# Properties predicted by machine learning for real and hypothetical materials (not first-principles results)

When ordered Ba₃Sb₁.₅P₀.₅ (No. 14) is calculated with ML-r²SCAN+rVV10, the longitudinal sound speed is 2.92 km/s.